amorphous SiO2/HfO2 with an oxide layer of 75% Sm and 25% Te by ML-r2SCAN meta-GGA (remark: a learned potential made the glass; this method failed a lab check; the HfO2 is largely crystalline) -> threshold-voltage change (ΔVTH) -0.492 V
amorphous SiO2/HfO2 with an oxide layer of Pb by ML-r2SCAN meta-GGA (remark: a learned potential made the glass; this method failed a lab check; the HfO2 is largely crystalline) -> threshold-voltage change (ΔVTH) -0.914 V
a-SiO2/a-HfO2 interface with Gd–Ti oxide interlayer (cation ratio 75:25) by ML-r2SCAN meta-GGA (remark: a learned potential made the glass; this method failed a lab check; the HfO2 is largely crystalline) -> threshold-voltage change (ΔVTH) -0.322 V
a-SiO2/a-HfO2 interface with La–Tl oxide interlayer (cation ratio 75:25) by ML-r2SCAN meta-GGA (remark: a learned potential made the glass; this method failed a lab check; the HfO2 is largely crystalline) -> threshold-voltage change (ΔVTH) -0.785 V
a-SiO2/a-HfO2 interface with In–Y oxide interlayer (cation ratio 75:25) by ML-r2SCAN meta-GGA (remark: a learned potential made the glass; this method failed a lab check; the HfO2 is largely crystalline) -> threshold-voltage change (ΔVTH) -0.210 V
a-SiO2/(P,V)Ox/a-HfO2 (interlayer with P:V = 50:50 and 10.9×10¹⁴ cations cm⁻²) by ML-r2SCAN meta-GGA (remark: a learned potential made the glass; this method failed a lab check; the HfO2 is largely crystalline) -> threshold-voltage change (ΔVTH) -0.387 V
a-SiO2/a-HfO2 interface with Nb–Tm oxide interlayer (cation ratio 50:50) by ML-r2SCAN meta-GGA (remark: a learned potential made the glass; this method failed a lab check; the HfO2 is largely crystalline) -> threshold-voltage change (ΔVTH) -0.078 V
a-SiO2/a-HfO2 interface with Ba–Po oxide interlayer (cation ratio 75:25) by ML-r2SCAN meta-GGA (remark: a learned potential made the glass; this method failed a lab check; the HfO2 is largely crystalline) -> threshold-voltage change (ΔVTH) -1.342 V
a-SiO2/a-HfO2 interface with P–V oxide interlayer (cation ratio 75:25) by ML-r2SCAN meta-GGA (remark: a learned potential made the glass; this method failed a lab check; the HfO2 is largely crystalline) -> threshold-voltage change (ΔVTH) -0.457 V
a-SiO2/a-HfO2 interface with B–Sm oxide interlayer (cation ratio 50:50) by ML-r2SCAN meta-GGA (remark: a learned potential made the glass; this method failed a lab check; the HfO2 is largely crystalline) -> threshold-voltage change (ΔVTH) -0.336 V
a-SiO2/a-HfO2 interface with Li–Ti oxide interlayer (cation ratio 75:25) by ML-r2SCAN meta-GGA (remark: a learned potential made the glass; this method failed a lab check; the HfO2 is largely crystalline) -> threshold-voltage change (ΔVTH) -0.780 V
a-SiO2/a-HfO2 interface with U–V oxide interlayer (cation ratio 75:25) by ML-r2SCAN meta-GGA (remark: a learned potential made the glass; this method failed a lab check; the HfO2 is largely crystalline) -> threshold-voltage change (ΔVTH) -0.254 V
a-SiO2/a-HfO2 interface with Yb–Gd oxide interlayer (cation ratio 75:25) by ML-r2SCAN meta-GGA (remark: a learned potential made the glass; this method failed a lab check; the HfO2 is largely crystalline) -> threshold-voltage change (ΔVTH) -0.326 V
amorphous SiO2/HfO2 with an oxide layer of 75% W and 25% C by ML-r2SCAN meta-GGA (remark: a learned potential made the glass; this method failed a lab check; the HfO2 is largely crystalline) -> threshold-voltage change (ΔVTH) -0.266 V
a-SiO2/(V,W)Ox/a-HfO2 (interlayer with V:W = 50:50 and 10.9×10¹⁴ cations cm⁻²) by ML-r2SCAN meta-GGA (remark: a learned potential made the glass; this method failed a lab check; the HfO2 is largely crystalline) -> threshold-voltage change (ΔVTH) -0.216 V
a-SiO2/a-HfO2 interface with Mg–P oxide interlayer (cation ratio 50:50) by ML-r2SCAN meta-GGA (remark: a learned potential made the glass; this method failed a lab check; the HfO2 is largely crystalline) -> threshold-voltage change (ΔVTH) -0.319 V